# Predictions of a model fitted to DFT for known or invented materials (not simulated directly)

When bilayer Co(OH)2 is calculated with ML-r2SCAN+rVV10 (remark: this method failed a lab check), the work of adhesion (Wad) is 0.621 J/m2. We ran ML-r2SCAN on Ge1 Mg14 O13 (R-3m, no. 166) and found that its formation energy from the elements is -2.74 eV atom⁻¹. We ran ML-r2SCAN+rVV10 with HSE06 band edges on cubic YSb (100) on hexagonal AlN (10-10) (remark: this method failed a lab check) and found that its n-type Schottky barrier is 2.65 eV. When Ag2 O5 Ru1 Sc1 (Fddd, no. 70) is calculated with ML-r2SCAN, the modulus of rigidity (G) is 36.4 GPa. We ran ML-r2SCAN on Al5 Bi3 O12 (Ia-3d, no. 230) (remark: without LO-TO splitting) and found that its highest Γ-point phonon frequency is 821 cm-1. We ran ML-HSE06 on SrAgAs (P63/mmc) and found that its predicted Eg is 0.44 eV. When non-crystalline In24.4Zn13.7Ga4.7O57.3 is calculated with ML-r2SCAN+rVV10 (remark: a learned potential made the glass), the E-modulus is 105 GPa. We ran ML-r2SCAN+rVV10 with HSE06 band edges on orthorhombic Cu3Sn (100) on orthorhombic GdScO3 (001) (remark: this method failed a lab check; 4f levels left out) and found that its n-type Schottky barrier is 3.27 eV.